ML-r2SCAN+U gives INiSbO6 (#102) a distance to the next conduction band of its spin of 0.43 eV.
ML-r2SCAN+U gives Mo4CrMnO12 (#15) a distance to the next conduction band of its spin of 0.01 eV.
ML-DFT-r2SCAN predicts that Ir2RbK2Br6F5 (#164) has a distance to the next conduction band of its spin of 0.79 eV.
ML-DFT-r2SCAN gives Cr2GdCsO8 (#146) a distance to the next conduction band of its spin of 0.06 eV.
ML-r2SCAN+U gives CoO(OH) (cobalt oxyhydroxide) (#62) a distance to the next conduction band of its spin of 0.01 eV.
ML-DFT-r2SCAN predicts that CrLiRb2H6 (#164) has a distance to the next conduction band of its spin of 0.12 eV.
ML-r2SCAN+U gives Mn2PbO6 (#162) a distance to the next conduction band of its spin of 0.68 eV.
ML-r2SCAN+U gives KMnAsCl6 (P4/mcc) a distance to the next conduction band of its spin of 0.02 eV.
ML-DFT-r2SCAN gives pyrochlore Ru2In2O7 a distance to the next conduction band of its spin of 0.10 eV.
ML-DFT-r2SCAN gives LaCu3O6 (C2/m) a distance to the next conduction band of its spin of 0.07 eV.
ML-r2SCAN+U gives ZrCoSr4O8 (#36) a distance to the next conduction band of its spin of 0.02 eV.
ML-r2SCAN+U gives V2Mn4Mg2P3O20 (#2) a distance to the next conduction band of its spin of 0.13 eV.
ML-DFT-r2SCAN gives MoTl3F6 (#166) a distance to the next conduction band of its spin of 0.63 eV.
ML-r2SCAN+rVV10 gives CuSi9H12N2O7 (#5) a distance to the next conduction band of its spin of 1.16 eV.
ML-r2SCAN+U gives NiTl2AsCl6 (#2) a distance to the next conduction band of its spin of 1.17 eV.
ML-r2SCAN+U gives Rb2CoPdO4 (Amm2) a distance to the next conduction band of its spin of 0.03 eV.
ML-r2SCAN+U gives FCu4TiBP2O8(OCu) (P21/c) a distance to the next conduction band of its spin of 0.03 eV.
ML-r2SCAN+rVV10 gives Zr4MnSnO10 (C2/c) a distance to the next conduction band of its spin of 0.11 eV.
ML-r2SCAN+U+rVV10 predicts that MnCeLi2Br8 (#10) has a distance to the next conduction band of its spin of 0.05 eV.
ML-DFT-r2SCAN predicts that CuBa2O2F2 (#139) has a distance to the next conduction band of its spin of 3.27 eV.
ML-r2SCAN+U gives VMnLi2F6 (#146) a distance to the next conduction band of its spin of 1.62 eV.
ML-DFT-r2SCAN predicts that MoPuO5 (C2/c) has a distance to the next conduction band of its spin of 0.08 eV.
ML-DFT-r2SCAN gives VZr3Ba2F20 (#1) a distance to the next conduction band of its spin of 0.20 eV.
ML-r2SCAN+U predicts that HfMnF6 (#148) has a distance to the next conduction band of its spin of 0.27 eV.
ML-DFT-r2SCAN gives IrNa6RbO6 (#166) a distance to the next conduction band of its spin of 0.01 eV.
ML-r2SCAN+U gives NiNaF4 (#14) a distance to the next conduction band of its spin of 0.01 eV.
ML-r2SCAN+rVV10 gives PuIn2ScCl6 (#146) a distance to the next conduction band of its spin of 0.03 eV.
ML-r2SCAN+U gives MgMn2Ta2O8F2 (#1) a distance to the next conduction band of its spin of 0.57 eV.
ML-DFT-r2SCAN predicts that PuSr2Cs3O6 (#12) has a distance to the next conduction band of its spin of 0.03 eV.
ML-DFT-r2SCAN predicts that CrInTe3 (#62) has a distance to the next conduction band of its spin of 0.00 eV.
ML-r2SCAN+U gives Ni2LiP3S10 (#11) a distance to the next conduction band of its spin of 0.01 eV.
ML-r2SCAN+rVV10 predicts that Cs2CeUIn2SbSe6 (Imm2) has a distance to the next conduction band of its spin of 0.02 eV.